Estimates for ideal, clean interfaces

Formula; Theory; Remark; Ideal work of separation [J m⁻²]
platinum manganese (001)/Rb2Se3(010) stack; ML-estimated r²SCAN+rVV10; this method failed a lab check: work of separation; 1.33
CuAu(101)/Ti-ended calcium titanate (010) interface; ML-estimated r²SCAN+rVV10; this method failed a lab check: a work of adhesion's change between two substrates; 0.92
VTc(110)/Ti2Se(010) stack; ML-estimated r²SCAN+rVV10; -; 3.77
magnesium(0001)/dititanium nitride (101) interface; ML-estimated r²SCAN+rVV10; this method has passed no lab check, and failed one on pairs that react; 2.07
trinickel boride (011)/NdCd(100) stack; ML-estimated r²SCAN+rVV10; -; 3.95
Fm-3m LaMg3(111) on Fm-3m TaC(100); ML-estimated r²SCAN+rVV10; -; 2
Nb5N6(10-12)/Ta6S(001) stack; ML-estimated r²SCAN+rVV10; -; 4.82
lanthanum bismuthide (100)/potassium fluoride (100) stack; ML-estimated r²SCAN+rVV10; this method failed a lab check: work of separation; 0.37